Estimates, from a fitted model

Each compound, then its ML-estimated formation energy [eV/at.]
BaHf3GeO9: -3.40
Al3Au20: -0.13
BiLiO4Pt2: -1.09
CdCl6Cs4 [R-3c]: -2.08
Fe3Y5: -0.06
O6SeY2: -2.70
AlIO: -2.20
NiRu2: 0.06